Estimates for ideal, clean interfaces

| formula | theory | remark | separation work [J m-2] |
|---|---|---|---|
| Rh(111) on MoN(10−10) | ML-r2SCAN+rVV10 | this method has passed no lab check, and failed one on pairs that react | 3.4 |